Machine-learning estimates, not calculations

## Pm-3m ScPt3(111) on P63/mmc Ta2AlC(0001)
ML-predicted r²SCAN+rVV10 results
work of separation: 5.19 J/m²

## P6/mmm ZrB2(10-11) on R-3c ScBO3(10-14)
ML-predicted r²SCAN+rVV10 results
remark: this method failed a lab check: work of separation
work of separation: 1.21 J/m²

## HoHg (100) [Pm-3m] grown on ThP (100) [Fm-3m]
ML-predicted r²SCAN+rVV10 results
work of separation: 2 J/m²

## Cu (110) [Fm-3m] grown on PdTe (10-10) [P63/mmc]
ML-predicted r²SCAN+rVV10 results
work of separation: 1.83 J/m²

## Mg (0001) [P63/mmc] grown on ZnAl2Se4 (100) [I-4]
ML-predicted r²SCAN+rVV10 results
remark: this method failed a lab check: work of separation
work of separation: 0.52 J/m²

## TbTe (100) [Fm-3m] grown on AlB2 (0001) [P6/mmm]
ML-predicted r²SCAN+rVV10 results
work of separation: 1.72 J/m²

## Co2MnSi (110) [Fm-3m] grown on LaMg (110) [Pm-3m]
ML-predicted r²SCAN+rVV10 results
work of separation: 2.89 J/m²

## Be(0001) on LiGaO2(010) (β-NaFeO2 structure)
ML-predicted r²SCAN+rVV10 results
remark: this method failed a lab check: a work of adhesion's change between two substrates
work of separation: 1.61 J/m²